ML estimates for real and hypothetical materials.

the junction between Sr0.5Ba0.5HfO3 and NaSbO3, strained to KTaO3 (001) was studied in an ML model of a dielectric-dependent hybrid+SOC (remark: this method failed a lab check), where its conduction band lineup (NaSbO3 measured from Ba0.5Sr0.5HfO3) equals -3.35 eV.

the junction between SrGe0.75Zr0.25O3 and SrTi0.25Zr0.75O3, strained to KTa0.5Sb0.5O3 (001) was studied in an ML model of a dielectric-dependent hybrid+SOC (remark: this method failed a lab check), where its conduction band lineup (SrZr0.75Ti0.25O3 measured from SrZr0.25Ge0.75O3) equals -0.01 eV.

AgTaO3/Sr0.5Ca0.5ZrO3 on LaScO3(001) was studied in an ML model of a dielectric-dependent hybrid+SOC (remark: this method failed a lab check), where its conduction band lineup (Sr0.5Ca0.5ZrO3 measured from AgTaO3) equals 1.72 eV.

the junction between SrGe0.25Sn0.75O3 and K0.5Ag0.5Ta0.75Sb0.25O3, strained to Sr0.5Pb0.5TiO3 (001) was studied in an ML model of a dielectric-dependent hybrid+SOC (remark: this method failed a lab check), where its conduction band lineup (K0.5Ag0.5Ta0.75Sb0.25O3 measured from SrSn0.75Ge0.25O3) equals 0.12 eV.

the junction between β-Al0.5In0.25Ga1.25O3 and β-AlGaO3, strained to β-Al1.25Ga0.75O3 (−201) was studied in an ML model of a dielectric-dependent hybrid+SOC (remark: this method failed a lab check), where its conduction band lineup (β-AlGaO3 measured from β-Al0.5In0.25Ga1.25O3) equals 0.70 eV.

Within an ML model of a dielectric-dependent hybrid+SOC, KNbO3/SrHfO3 on YLuO3(001) (remark: this method failed a lab check) is found to have a conduction band lineup (SrHfO3 measured from KNbO3) of 3.09 eV.

the junction between β-AlGa0.5In0.5O3 and β-In0.5Al1.5O3, strained to β-Al0.75In0.25GaO3 (001) was studied in an ML model of a dielectric-dependent hybrid+SOC (remark: this method failed a lab check), where its conduction band lineup (β-Al1.5In0.5O3 measured from β-AlIn0.5Ga0.5O3) equals 0.69 eV.

Within an ML model of a dielectric-dependent hybrid+SOC, the junction between KTaO3 and PbHfO3, strained to KTaO3 (001) (remark: this method failed a lab check) is found to have a conduction band lineup (PbHfO3 measured from KTaO3) of 0.16 eV.

Within an ML model of a dielectric-dependent hybrid+SOC, YLuO3/KTaO3 on PrScO3(001) (remark: this method failed a lab check) is found to have a conduction band lineup (KTaO3 measured from YLuO3) of -2.96 eV.

Within an ML model of a dielectric-dependent hybrid+SOC, the junction between β-Ga1.75Al0.25O3 and β-Ga2O3, strained to β-Al1.25In0.5Ga0.25O3 (−201) (remark: this method failed a lab check) is found to have a conduction band lineup (β-Ga2O3 measured from β-Al0.25Ga1.75O3) of -0.16 eV.

Within an ML model of a dielectric-dependent hybrid+SOC, the junction between La0.5Bi0.5Al0.75In0.25O3 and Sr0.5Ba0.5HfO3, strained to CaHf0.25Sn0.75O3 (001) (remark: this method failed a lab check) is found to have a conduction band lineup (Ba0.5Sr0.5HfO3 measured from La0.5Bi0.5Al0.75In0.25O3) of 0.96 eV.

Within an ML model of a dielectric-dependent hybrid+SOC, the junction between PbHfO3 and BiGa0.25Al0.75O3, strained to SrTiO3 (001) (remark: this method failed a lab check) is found to have a conduction band lineup (BiAl0.75Ga0.25O3 measured from PbHfO3) of -0.43 eV.

the junction between β-Ga1.75In0.25O3 and β-In0.5Al0.5GaO3, strained to β-Al0.75In0.5Ga0.75O3 (001) was studied in an ML model of a dielectric-dependent hybrid+SOC (remark: this method failed a lab check), where its conduction band lineup (β-Al0.5In0.5GaO3 measured from β-In0.25Ga1.75O3) equals 0.17 eV.

Within an ML model of a dielectric-dependent hybrid+SOC, the junction between LaSc0.75Al0.25O3 and KNbO3, strained to SrZrO3 (001) (remark: this method failed a lab check) is found to have a conduction band lineup (KNbO3 measured from LaAl0.25Sc0.75O3) of -3.17 eV.

Within an ML model of a dielectric-dependent hybrid+SOC, the junction between β-AlGa0.75In0.25O3 and β-Al0.25In0.5Ga1.25O3, strained to β-Al0.5In0.25Ga1.25O3 (010) (remark: this method failed a lab check) is found to have a conduction band lineup (β-Al0.25In0.5Ga1.25O3 measured from β-AlIn0.25Ga0.75O3) of -0.89 eV.

Within an ML model of a dielectric-dependent hybrid+SOC, the junction between β-Al1.5In0.25Ga0.25O3 and β-Al0.5In0.25Ga1.25O3, strained to β-AlGaO3 (010) (remark: this method failed a lab check) is found to have a conduction band lineup (β-Al0.5In0.25Ga1.25O3 measured from β-Al1.5In0.25Ga0.25O3) of -0.77 eV.